Estimates from a network trained on simulations for materials that may not exist (not simulated directly)

crystal; symmetry; functional; remark; result
a-La2O3-SiO2-ZrO2 (13.9 mol% SiO2 and 12.2 mol% ZrO2, balance La2O3); -; ML-r2SCAN with HSE06's shift; "a learned potential made the glass; this method failed a lab check"; estimated Tauc gap energy ET 5.08 eV
KZnPO4; No. 82; ML-r2SCAN+rVV10; -; ΔHf -2.30 eV per atom